Estimated by a model fitted to DFT

zircon-type CaCrO4(101)/L-Mg2NF(001) / estimated r²SCAN+rVV10 / ideal work of separation (W_sep) 1 J/m2
tetragonal Ti5Te4(100)/CsCl-type YAg(110) / estimated r²SCAN+rVV10 / ideal work of separation (W_sep) 1.1 J/m2
P6/mmm MgB2(10-11) on P63/mmc WSe2(0001) / estimated r²SCAN+rVV10 (remark: this method failed a lab check: work of separation) / ideal work of separation (W_sep) 0.6 J/m2
cubic Li2Te(111)/cotunnite-type BaH2(001) / estimated r²SCAN+rVV10 / ideal work of separation (W_sep) 0.6 J/m2
tetragonal SrGa4(112)/rhombohedral CaGa2As2(11-20) / estimated r²SCAN+rVV10 (remark: this method failed a lab check: work of separation) / ideal work of separation (W_sep) 1.2 J/m2
cubic ScSb(100)/B2 SmRh(111) / estimated r²SCAN+rVV10 / ideal work of separation (W_sep) 2.1 J/m2
hexagonal NbAu2(10-10)/hexagonal Ti(0001) / estimated r²SCAN+rVV10 / ideal work of separation (W_sep) 4.6 J/m2
Zr(0001) on Ta-ended TaN(0001) (ε-TaN structure) / estimated r²SCAN+rVV10 (remark: this method has passed no lab check, and failed one on pairs that react) / separation work 4.7 J/m2